In place of calculations or measurements, all entries below give a machine-learned model's estimate of what the named method would yield. Some random noise has been added.

For a layer of AgMg(110) on a substrate of MoB2(10-14) (rhombohedral MoB2 type) with sulfur at an areal density of 4.3 nm^-2 sandwiched between them (remark: this method has passed no lab check, and failed one on pairs that react), ML-estimated r²SCAN+rVV10 gives the relaxed work of separation as about 1.8 J m-2.
ML-estimated HSE06 hybrid DFT pairing energy (positive means attraction) for neutral defects for the Sb_Ge-Ta_Ge complex in zinc-blende Si₀.₅Ge₀.₅ (ordered mixed crystal): 0.56 eV.
For reference, the ML-estimated HSE06 hybrid DFT binding energy for neutral defects (isolated defects minus complex) for Pt on Si's site next to Sn on Si's site in 4H-SiC (P63mc) is 0.36 eV.
The ML-estimated HSE06 hybrid DFT result for the binding energy (positive if they attract) (between neutral defects) of the La_Ge–S_i complex in α-Ge is 1.94 eV.
The ML-estimated r2SCAN meta-GGA result for the interface segregation energy (lowest-energy interface site minus semiconductor bulk site) of a single tungsten interstitial at the Si(111) face beneath a layer of YB2 (remark: an idealized interface) is -1.0 eV.
The ML-estimated r2SCAN meta-GGA value of the work of separation (relaxed, with the impurity staying on whichever surface gives the lower energy) for a film of Bi(0001) on ZrO2(001) (baddeleyite structure) with nitrogen at a dose of 1.2e15 cm^-2 at the interface (remark: not checked against measurements) is 0.24 J m-2.
Question: For a film of TiN(001) on TiO2-terminated SrTiO3(001) (cubic perovskite type) with nitrogen at 2.6 atoms per nm² at the interface (remark: this method failed a lab check: a work of adhesion's change between two substrates), what is the relaxed film-substrate work of separation in ML-estimated r²SCAN+rVV10? Answer: 1.45 J m-2.
As for chromium occupying one Mo site paired with bromine at a site normally held by S at nearest-neighbour distance in MoS2 monolayer, the binding energy (cost of moving the two defects far apart, all species neutral) with ML-estimated HSE06 hybrid DFT comes out at 1.80 eV.
For reference, the ML-estimated r2SCAN meta-GGA relaxed work of adhesion for a film of Ni(111) on ZnAl2O4(001) (spinel type) with a sheet density of 6.2e14 oxygen atoms per cm² at the interface (remark: not checked against measurements) is 0.8 J m-2.
If you need the best-site segregation energy (interface minus semiconductor interior) for bismuth occupying one Si site at the interface of Zr5Si3 (Mn5Si3 type) on Si(111) (remark: an idealized interface), ML-estimated r2SCAN meta-GGA gives -0.41 eV.
For a monovacancy with four As substituted in its first shell in silicon with an extra niobium atom between lattice sites attached (remark: all defects neutral), ML-estimated HSE06 hybrid DFT gives the interstitial-to-cluster binding energy as 1.3 eV.
ML-estimated r2SCAN meta-GGA work of separation after relaxation for the Mo(110)/TiN(110) (rock salt type) boundary decorated with an amount of chlorine equivalent to 0.68 ML (remark: not checked against measurements): 1.09 J m-2.
At the ML-estimated HSE06 hybrid DFT level, the E_bind (neutral pair from neutral constituents, energy released on pairing) for S on Ge's site next to interstitial Cu in zinc-blende SiGe (F-43m, an ordered alloy) is 0.9 eV.
ML-estimated HSE06 hybrid DFT puts the association energy (positive = bound) for neutral pair from neutral constituents for Ni on Si's site next to Se on Si's site in diamond cubic Si (Fd-3m) at about 1.80 eV.
With ML-estimated r2SCAN meta-GGA, the interfacial work of separation (both surfaces relaxed, impurity retained by the one that binds it more strongly) for the Ni(001)/MgTiO3(10-14) (ilmenite type) junction incorporating sulfur at 10.7 atoms per nm² (remark: not checked against measurements) is about 0.14 J m-2.
If ML-estimated r2SCAN meta-GGA is used for zinc at a site normally held by Si located at the Si(001)/NiAs2 boundary (remark: an idealized interface), the resulting dopant segregation energy is -1.3 eV.
With ML-estimated HSE06 hybrid DFT, the binding energy E_b for neutral pair from neutral constituents (energy cost of separating the pair) for the gallium–sulfur complex (Ga_Si–S_Ge) in zinc-blende Si0.5Ge0.5 (F-43m, chemically ordered alloy) is 2.0 eV.
Modelling Ag(001) in contact with SnO2(101) (rutile type) across an interface containing a sheet density of 3.7e14 chlorine atoms per cm² (remark: not checked against measurements) with ML-estimated r2SCAN meta-GGA, one finds that the relaxed separation work is about 0.32 J m-2.
